Crystal	Space group	Method	Mean phonon frequency [cm-1]
Ge2 Ni2 Sc1	I4/mmm	ML-r²SCAN	180
B2 Mg1 Ni2 O6	Pnnm	ML-r2SCAN+U	523
Cd1 Li6 Mg1 S4 Se1	R3m	ML-r2SCAN+rVV10	257
Ba1 Cd2 O1 Sb2 Sr1	I4mm	ML-r2SCAN+rVV10	125
Al4Sb2Te3	Imm2	ML-r2SCAN+rVV10	182
F8 Mg2 Sr1 Zn1	Cmmm	ML-r²SCAN	269
Ag1 Ge1 K1 S3	Pc	ML-r2SCAN+rVV10	178
Ag2HgSiGa2S2	Fmm2	ML-r²SCAN	162
Ba2AlVO6	R3	ML-r2SCAN+U	341
Ba2 Bi2 Mg1	Cmc2₁	ML-r2SCAN+rVV10	97
Au1 Ge1 Sr1	P6₃mc	ML-r²SCAN	105
SrAuY	Pnma	ML-r²SCAN	92
Cu3 Ga1 Sc4	R-3m	ML-r²SCAN	154
Cs2SeO4	Pnma	ML-r²SCAN	291
Cu9 O23 Si1 Y5	Pnma	ML-r²SCAN	375
Ni3Mg4	C2/m	ML-r²SCAN	208